ML-r2SCAN+rVV10 gives C24H12Bi2N4O4 (P-1) an atomisation energy per atom of 5.5 eV/atom.
ML-r²SCAN gives Nb$_4$Ni$_5$Al (P4/mmm) an atomisation energy per atom of 5.5 eV/atom.
ML-r²SCAN predicts that AlGaAsPO7F2 (I-4) has an atomisation energy per atom of 5.0 eV/atom.
ML-r²SCAN gives La$_{12}$Ho$_4$Mn$_5$Ru$_2$Pt$_{10}$ (P$\bar{3}$m1) an atomisation energy per atom of 5.5 eV/atom.
ML-r²SCAN predicts that Pt3W2Mo (Cmmm) has an atomisation energy per atom of 6.7 eV/atom.
ML-r²SCAN predicts that SrYZn$_2$Ga$_2$ (P$\bar{3}$m1) has an atomisation energy per atom of 3.0 eV/atom.
ML-r²SCAN gives Sc2ZrO5 (P31m) an atomisation energy per atom of 7.2 eV/atom.
ML-r²SCAN gives BaTiZr$_{29}$In$_4$Ge$_2$B$_{32}$ (P2/m) an atomisation energy per atom of 6.5 eV/atom.
ML-r²SCAN gives Ta$_3$NbZn$_8$ (P3m1) an atomisation energy per atom of 3.7 eV/atom.
ML-r²SCAN gives Dy$_{12}$Be$_3$ZnH$_{12}$O$_{28}$ (P2$_1$/c) an atomisation energy per atom of 5.9 eV/atom.
ML-r2SCAN+rVV10 predicts that Ba$_6$Ge$_3$Te$_8$S$_4$ (P422) has an atomisation energy per atom of 4.2 eV/atom.
ML-r²SCAN predicts that CaY$_3$Ag$_4$ (P4/mmm) has an atomisation energy per atom of 3.5 eV/atom.
ML-r²SCAN gives Mg$_4$Rh$_5$In (P4/mmm) an atomisation energy per atom of 4.1 eV/atom.
ML-r²SCAN gives Li$_2$MgIn$_2$S$_5$ (Cm) an atomisation energy per atom of 3.6 eV/atom.
ML-r²SCAN gives Sc$_4$CuAg$_2$Au (R$\bar{3}$m) an atomisation energy per atom of 4.1 eV/atom.
ML-r2SCAN+rVV10 predicts that K$_3$Bi$_2$Cl$_9$ (P$\bar{3}$m1) has an atomisation energy per atom of 3.1 eV/atom.
ML-r²SCAN predicts that ZrCu$_2$As$_2$ (P6$_3$/mmc) has an atomisation energy per atom of 4.4 eV/atom.
ML-r²SCAN gives Ba3Al4ZnP2O13 (Imm2) an atomisation energy per atom of 5.8 eV/atom.
ML-r²SCAN gives LaYSn$_2$ (P2$_1$/m) an atomisation energy per atom of 4.5 eV/atom.
ML-r²SCAN predicts that BaCaLa$_2$O$_2$F$_6$ (P4mm) has an atomisation energy per atom of 6.0 eV/atom.
ML-r2SCAN+rVV10 gives TlAg$_3$TeSe (C2/m) an atomisation energy per atom of 3.0 eV/atom.
ML-r²SCAN gives Sc$_3$Si$_2$Se (P4/mmm) an atomisation energy per atom of 5.0 eV/atom.
ML-r²SCAN gives CaTi7Cd8Pd8Au8 (R-3) an atomisation energy per atom of 3.7 eV/atom.
ML-r2SCAN+rVV10 gives Ga2AgBi2Pd (Imm2) an atomisation energy per atom of 3.2 eV/atom.
ML-r²SCAN gives SrGaAg$_3$Se$_2$S$_2$ (Cm) an atomisation energy per atom of 3.5 eV/atom.
ML-r²SCAN predicts that NiPt$_7$In$_8$ (Pm) has an atomisation energy per atom of 4.5 eV/atom.
ML-r²SCAN predicts that Sc$_6$In$_3$N$_2$ (P6$_3$/mcm) has an atomisation energy per atom of 4.8 eV/atom.
ML-r²SCAN predicts that ZnGa$_2$C$_2$ (P3) has an atomisation energy per atom of 4.3 eV/atom.
ML-r²SCAN predicts that Se$_2$Ni$_3$CuIn$_2$ (P3m1) has an atomisation energy per atom of 3.7 eV/atom.
ML-r2SCAN+rVV10 predicts that NaTlPb$_2$Se$_4$ (P2/m) has an atomisation energy per atom of 3.2 eV/atom.
ML-r2SCAN+rVV10 gives Ag$_4$La$_3$NpS$_8$ (R$\bar{3}$m) an atomisation energy per atom of 5.0 eV/atom.
ML-r²SCAN predicts that CaTi$_2$AuO$_3$F$_7$ (P4$_2$/m) has an atomisation energy per atom of 5.2 eV/atom.